Every entry in this file is a machine-learned estimate of what the listed functional would return, not a calculated or measured result. Some random noise has been added.

Note that the ML-predicted HSE06 E$_{bind}$ for neutral defects (energy cost of separating the pair) for substitutional Sb adjacent to substitutional vanadium in Ge is about 1.06 eV.
ML-predicted HSE06 capture energy (drop in energy on adding one neutral interstitial to the neutral cluster) for interstitial Cu added to a dopant-vacancy complex of composition AsV in diamond cubic Si (Fd-3m): 3.8 eV.
For substitutional As on the Ge site at the plane of contact between Gd3Si5 and Ge(100) (remark: an idealized interface), ML-predicted r2SCAN gives the segregation energy (energy change on moving the dopant from inside the semiconductor to its most stable interface site) as about -2.0 eV.
The ML-predicted HSE06 value of the E_bind for neutral pair from neutral constituents (energy released on pairing) for the niobium–vacancy complex (Nb_Al–V_O) in corundum (Al₂O₃) is 1.46 eV.
